Estimated by a model fitted to DFT

{"compound": "α-quartz SiO2", "system": "Sc at a Si site paired with interstitial H", "method": "estimated HSE06", "remark": "shallow levels aren't counted", "0/-2 thermodynamic level (from VBM) [eV]": 6.35}
{"compound": "monoclinic HfO2", "system": "Sr substituting for Hf beside a Fe atom occupying a Hf site", "method": "ML-HSE06", "association energy for Fe_Hf(+1) + Sr_Hf(+1) → Fe_Hf–Sr_Hf(+2) [eV]": 0.31}
{"compound": "α-Al2O3", "space_group": "R-3c", "system": "Sc_Al substitutional defect next to a single Ti atom replacing Al", "method": "estimated HSE06", "binding energy (positive if they attract) (Sc_Al(0) + Ti_Al(0) → Sc_Al–Ti_Al(0)) [eV]": 0.13}
{"compound": "4H-SiC", "system": "As at a site normally held by Si next to Pt occupying one C site", "method": "ML-HSE06", "remark": "shallow levels aren't counted", "ε(+1/0) referenced to the valence band edge [eV]": 1.69}
{"compound": "CuAu-I ordered InGaAs2", "space_group": "P-4m2", "system": "potassium substituting for indium next to a Ni_i interstitial, an ordered alloy", "method": "ML-predicted HSE06", "neutral binding energy [eV]": 1.05}
{"compound": "β-Si3N4", "space_group": "P63/m", "system": "one K atom in an interstitial position with substitutional C on the Si site as its nearest neighbour", "method": "ML-estimated HSE06", "remark": "shallow levels aren't counted", "transition level above valence band (-1/-3) [eV]": 4.82}
{"compound": "wurtzite GaN", "system": "substitutional Sn on the Ga sublattice next to a N_i interstitial", "method": "surrogate HSE06", "fixed-charge binding energy (q = 0) [eV]": 0.68}
{"compound": "Ga2O3", "system": "Pd_i with charge +1, β-phase", "method": "ML-r2SCAN", "migration barrier [eV]": 0.24}
{"compound": "wurtzite AlN", "space_group": "P63mc", "system": "Lu on the Al sublattice and the C-on-Al substitution side by side", "method": "ML-predicted HSE06", "remark": "shallow levels aren't counted", "(-2/-3) level measured from the valence band maximum [eV]": 4.97}
{"compound": "monoclinic ZrO2", "system": "aluminum substituting for zirconium next to oxygen at a zirconium site", "method": "surrogate HSE06", "binding energy associated with Al_Zr(-1) + O_Zr(0) → Al_Zr–O_Zr(-1) [eV]": 0.63}
{"compound": "Si2N2O", "system": "+3 state of interstitial Mn, orthorhombic", "method": "ML-r2SCAN", "migration barrier [eV]": 0.64}
{"compound": "c-silicon", "system": "interstitial vanadium neighboring interstitial lithium", "method": "estimated DFT-HSE06", "remark": "shallow levels aren't counted", "(2+/+) double donor level below the conduction band [eV]": 0.61}
{"compound": "GeO2", "system": "interstitial Y in the +3 charge state, rutile", "method": "estimated HSE06", "energy barrier for diffusion (excluding formation) [eV]": 0.97}
{"compound": "zinc-blende GaAs", "system": "interstitial Pd in the +1 charge state", "method": "ML-estimated HSE06", "activation energy for migration [eV]": 0.27}
{"compound": "zinc-blende SiGe", "system": "Bi on the Ge sublattice with an interstitial H atom as its nearest neighbour, an ordered alloy", "method": "surrogate HSE06", "binding energy (positive if they attract) (between neutral defects) [eV]": 1.62}
{"compound": "zinc-blende CdTe", "system": "Ag on Cd's site next to Ni on Cd's site", "method": "ML-estimated HSE06", "neutral binding energy [eV]": 0.07}
{"compound": "rock-salt MgO", "system": "vacant magnesium site paired with a V_O vacancy", "method": "ML-estimated HSE06", "remark": "shallow levels aren't counted", "E(+1/0) − E_VBM [eV]": 0.41}
{"compound": "anatase TiO2", "system": "S_O substitution paired with Ta in place of one Ti atom", "method": "ML-predicted HSE06", "remark": "shallow levels aren't counted", "CBM-referenced depth of ε(+8/+7) [eV]": 3.19}
{"compound": "wurtzite ZnO", "system": "complex of a vacancy on the Zn sublattice and one Se atom in place of a host O atom at nearest-neighbour separation", "method": "surrogate HSE06", "complex binding energy with E_F at the conduction band's bottom [eV]": 1.01}
{"compound": "cubic BN", "system": "complex of one S atom in place of a host N atom and substitutional F on the N site at nearest-neighbour separation", "method": "ML-HSE06", "remark": "shallow levels aren't counted", "position of the 0/-1 level above the VBM [eV]": 4.81}
{"compound": "zinc-blende AlAs", "space_group": "F-43m", "system": "one Zr atom in place of a host Al atom and substitutional Be on the Al site side by side", "method": "surrogate HSE06", "pair binding energy for a Fermi level at mid-gap [eV]": 0.43}